Estimates, from a fitted model

ML-estimated total thermal conductivity [W/(m K)]
Ba<sub>6</sub>Ta<sub>3</sub>Tl<sub>9</sub>In<sub>4</sub>O<sub>24</sub> | 1.0
PrCrSb | 2.7
InSb<sub>0.4</sub>P<sub>0.6</sub> | 6.9
Ba<sub>0.69</sub>Sr<sub>0.31</sub>Cl<sub>2</sub> | 1.0
Ba<sub>3</sub>Ta<sub>2</sub>Cl<sub>16</sub> | 0.70
GdBiO3 | 1.5
Mg<sub>0.95</sub>Zn<sub>0.05</sub>SiN<sub>2</sub>Yb<sub>0.02</sub>O<sub>0.03</sub> | 16
Al<sub>0.86</sub>Ga<sub>0.14</sub>N (P6<sub>3</sub>mc) | 25
Nb<sub>6</sub>GePd<sub>3</sub>Se<sub>22</sub> | 2.9
Cu<sub>5</sub>Cl<sub>2</sub>O<sub>4</sub> | 3.7
cesium calcium iodide | 0.57
Y0.96Sc0.04VO4 (I41/amd) | 9
KAl(MoO4)2 | 2.9
RbCa1.88Sr0.12Ta3O10 | 2.0
TaAlRh (F-43m) | 9
Ge<sub>0.93</sub>Sn<sub>0.07</sub> | 10
MnNi2C8O8 | 4.2
Zr<sub>0.9</sub>Y<sub>0.1</sub>O<sub>1.926</sub> | 2.9
SiBSe3 | 3.7
B2Sb6Sr5 | 1.4
Tl3Ta9(TeO8)4 | 1.5
CdIn<sub>2</sub>GeS<sub>6</sub> | 1.4
SrCuSe2 | 3.7
HLaO<sub>2</sub> | 4.0